These calculated values have been blurred a little, so none is exact.

For a system consisting of H diffusing interstitially in ordered crystalline InGaZnO$_4$ (P2/m, #10, q=+1), the approximate DFT-r2SCAN migration barrier ΔE$_m$ in all three dimensions (upper limit) is about 1.50 eV.
For the E$_m$ in the (0 1 0) plane (upper bound) of Co diffusing interstitially in ordered ferroelectric HfZrO$_4$ (Pc, #7, q=+3) (remark: At the highest saddle the closed shell isn't the lowest electronic state; If the spin changes on the way, to 2 unpaired electrons, the barrier in r2SCAN in the smaller cell could be as low as 3.18 eV; If the spin changes on the way, to 4 unpaired electrons, the barrier in r2SCAN could be as low as 2.86 eV; If the spin changes on the way, to 4 unpaired electrons, the barrier in HSE06 could be as low as 2.88 eV), approximate DFT-r2SCAN yields about 4.32 eV.
What does approximate DFT-r2SCAN give for the E$_m$ in the (2 0 $\bar{1}$) plane (upper bound) of Cl migration by the interstitial mechanism in Ga2O3 (C2/m, β-phase, charge +1)? about 2.09 eV.
Here the migration barrier ΔE$_m$ in all three dimensions (upper limit) for Co diffusing interstitially in monoclinic ZrO$_2$ (P2$_1$/c, #14, q=+2, unpaired electrons: 1) (remark: If the spin changes on the way, to 3 unpaired electrons, the barrier in r2SCAN could be as low as 2.90 eV; If the spin changes on the way, to 3 unpaired electrons, the barrier in HSE06 could be as low as 2.59 eV) is given by approximate DFT-r2SCAN as about 3.46 eV.
The migration barrier ΔE$_m$ in all three dimensions (upper limit) for N migration by the interstitial mechanism in InGaZnO4 (P2/m, ordered crystalline, charge -1), according to approximate DFT-r2SCAN, is 2.52 eV.
In the case of In diffusing interstitially in θ-Al$_2$O$_3$ (C2/m, #12, q=+1), the migration barrier ΔE$_m$ in all three dimensions (upper limit) from approximate DFT-r2SCAN is about 2.67 eV.
For Au diffusing interstitially in β-Ga$_2$O$_3$ (C2/m, #12, q=+1), we find the approximate DFT-r2SCAN E$_m$ in the (2 0 $\bar{1}$) plane (upper bound) to be about 1.99 eV.
Approximate DFT-r2SCAN predicts the E$_m$ in the (0 1 0) plane (upper bound) for vanadium diffusing interstitially in polar orthorhombic HfO$_2$ (Pca2$_1$, #29, q=+5) to be 2.56 eV.
Question: For B diffusing interstitially in polar orthorhombic HfO$_2$ (Pca2$_1$, #29, q=+3), what is the E$_m$ in the (0 1 0) plane (upper bound) in approximate DFT-r2SCAN? Answer: about 1.7 eV.
For the migration barrier ΔE$_m$ in all three dimensions (upper limit) of Cl migration by the vacancy mechanism in LiTaO3 (R3c, rhombohedral, on O's site, paired with a vacancy of O, charge +3) (remark: The guest and the vacancy have formal charges of one sign, so they may repel, and be kept together only by the definition), approximate DFT-r2SCAN yields about 1.39 eV.
Modelling C diffusing interstitially in polar orthorhombic HfO$_2$ (Pca2$_1$, #29, q=+4) with approximate DFT-r2SCAN, one finds that the migration barrier ΔE$_m$ in all three dimensions (upper limit) is about 2.2 eV.
